Predictions of a model fitted to DFT for possibly hypothetical materials (not first-principles results)

ML-DFT-r2SCAN gives AlW5Cu2 (Pbam) a predicted VBM–CBM gap of 0.0 eV.
ML-DFT-r2SCAN predicts that Lu3Zr8AsP3 (P63/mcm) has a predicted VBM–CBM gap of 0.0 eV.
ML-DFT-r2SCAN gives Mg6HfO8 (Fm-3m) a predicted VBM–CBM gap of 5.4 eV.
ML-DFT-r2SCAN gives Fr2Sb2OF10 (P2/c) a predicted VBM–CBM gap of 4.7 eV.
ML-r2SCAN+U predicts that Ag2Cu9AuO6 (P-3m1) has a predicted VBM–CBM gap of 0.8 eV.
ML-r2SCAN+rVV10 gives InTiTe2 (R3m) a predicted VBM–CBM gap of 0.0 eV.
ML-r2SCAN+rVV10 gives C8H8Cl2AuN4O8 (C2/c) a predicted VBM–CBM gap of 1.5 eV.
ML-r2SCAN+rVV10 gives Ag2ReXeF11 (Cm) a predicted VBM–CBM gap of 0.6 eV.
ML-DFT-r2SCAN gives Ba2Mn2F8Be5SiAs4 (I4/mmm) a predicted VBM–CBM gap of 0.4 eV.
ML-DFT-r2SCAN gives MgZrMnIn2FeSn2 (Cmcm) a predicted VBM–CBM gap of 0.0 eV.
ML-DFT-r2SCAN predicts that YIrIn (P-62m) has a predicted VBM–CBM gap of 0.0 eV.
ML-DFT-r2SCAN predicts that Ba2BeI6 (P21/c) has a predicted VBM–CBM gap of 4.0 eV.